Estimates, from a fitted model

Columns: ML-estimated formation enthalpy [eV/atom]; ML-estimated average volume per atom [Å³]; ML-estimated bulk modulus K [GPa]; ML-estimated thermal conductivity [W/mK]; ML-estimated Debye characteristic temperature [K]
SnSb2Se3S | -0.33 26.3 36.9 0.68 200
V3Pt2 | -0.42 14.21 239 11 350
Sr0.2Ni0.8O | -1.6 10.93 137 6.1 470
CaHgC2S6 | -0.51 21.2 30.4 1.1 210
PrB2 | -0.56 13.35 137 28 540
Bi2Sn3Te6 [R-3m] | -0.30 32.3 35.2 0.63 160
PbBr4 | -0.56 36.1 11.3 0.55 100
Mo6Ga2Se3S12 | -0.9 18.85 77 4.9 320
Bi4Cd3Se9 | -0.42 27.0 45.9 0.75 180
Pt2Pr2O5 | -2.3 13.79 169 3.8 340
Ru2Cu8O3F18 | -1.7 12.00 59 1.6 310
MoAg2S4 | -0.35 23.7 19.6 1.3 180
LiCdCl3 | -1.6 22.2 26.4 1.1 220
Na2H2SO5 | -1.7 11.37 31.8 1.6 390
ScP3RuClO10 | -2.4 13.49 49.0 3.4 420
Ba3Sb2 | -1.2 42.0 29.4 0.9 160
EuRb3F6 | -3.4 21.1 31.9 1.6 220
LuCa6Si3ClO13 | -3.4 13.79 103 2.0 500
MoSe3 | -0.49 22.1 35.5 5.0 210
Hf1.95Ge0.05O | -2.0 15.16 192 12 350
CrLaSe3 | -1.5 22.3 83 1.4 270
AsW [P-6m2] | -0.11 16.06 205 16 370
CoFe2 | -0.08 11.74 171 110 470
CuS4O10 | -1.2 13.88 21.6 3.1 290